Rough figures, taken from calculations and perturbed at random

Q: What does approximate HSE06 give for N on O's site next to N on O's site in monoclinic HfO2 [P21/c]?
A: The binding energy for N_O(+2) + N_O(+2) → N_O–N_O(+4) is 3.09 eV.

Task: estimate the approximate HSE06 result for S on O's site next to interstitial Li in monoclinic Ga2O3.
Answer: binding energy (positive if they attract) (Fermi level at the conduction band's bottom) -0.33 eV

Task: estimate the approximate HSE06 result for a Zr_Si substitution next to a sodium atom at an interstitial site in low quartz (SiO2).
Answer: binding energy of the neutral pair 1 eV

Q: What does approximate HSE06 give for Al on Ge's site in alpha-quartz GeO2 [P3121]?
A: The transition level above valence band (+1/0) is 0.23 eV.

Q: What does approximate HSE06 give for C on Ga's site next to a vacancy of N in wurtzite GaN [P63mc] (remark: C_Ga–v_N can rearrange into a lower defect)?
A: The (+2/+1) level measured from the valence band maximum is 2.13 eV.

Q: What does approximate HSE06 give for C on O's site next to interstitial H in alpha-Al2O3 (remark: C_O–H_i(+7) may not be converged; C_O–H_i(+5) may not be converged; the host may rearrange around C_O–H_i(+5))?
A: The +7/+5 charge-state transition energy above the VBM is 0.62 eV.

Q: What does approximate HSE06 give for the B_Si-C_Si complex in β-Si3N4?
A: The binding energy (positive if they attract) (B_Si(-1) + C_Si(0) → B_Si–C_Si(-1)) is -0.19 eV.

Q: What does approximate r2SCAN give for the Cl interstitial, q = +1 in bixbyite Y2O3?
A: The migration barrier (in all three dimensions) is 1.75 eV.

Task: estimate the approximate HSE06 result for Mg on Si's site next to interstitial H in 4H-SiC [P63mc].
Answer: charge-neutral pair binding energy 3.66 eV

Task: estimate the approximate r2SCAN result for the -2 state of substitutional Ga on the C sublattice diffusing with a C vacancy in diamond (unpaired electrons: 1) (remark: r2SCAN's barrier changed by -0.39 eV from the smaller supercell to the larger, so it may not be converged in the cell's size).
Answer: migration barrier (in all three dimensions) 8.23 eV

Q: What does approximate HSE06 give for N in place of one As atom beside In at a Ga site in zinc-blende GaAs?
A: The binding energy, neutral complex from neutral partners is 0.6 eV.

Q: What does approximate HSE06 give for a complex of a calcium atom occupying an aluminum site and a missing nitrogen atom in w-AlN?
A: The ε(-1/-2) above the valence band maximum is 5.49 eV.

Q: What does approximate HSE06 give for titanium substituting for zirconium paired with a vacant oxygen site in baddeleyite (ZrO2)?
A: The complex binding energy for total charge +2 is 0.36 eV.

Task: estimate the approximate HSE06 result for the N_P-V_Ga pair in zinc-blende GaP (remark: N_P–v_Ga can rearrange into a lower defect).
Answer: transition level above valence band (-1/-2) 1.02 eV

Q: What does approximate HSE06 give for a complex of a Be_B substitution and beryllium substituting for boron in hexagonal BN?
A: The position of the 0/-1 level above the VBM is 1.23 eV.

Q: What does approximate HSE06 give for a nearest-neighbor pair of a Li_Zn substitution and an Al_Zn substitution in wurtzite ZnO (remark: Li_Zn probably holds its hole too weakly here)?
A: The charge-conserving binding energy for Al_Zn(+1) + Li_Zn(-1) → Al_Zn–Li_Zn(0) is 0.56 eV.